Neural-network predictions for possibly hypothetical materials.

formula & space group & theory & hole mass [m_e] \\
\hline
PdSrGeO$_{5}$ & No. 15 & ML-r²SCAN & 1.91 \\
Se2O5 & P21/c & ML-r2SCAN+rVV10 & 3.8 \\
CsGa(SeO4)2 & C2/m & ML-r2SCAN+rVV10 & 3.23 \\
TiSrNaO$_{4}$ & No. 11 & ML-r2SCAN+U & 5.6 \\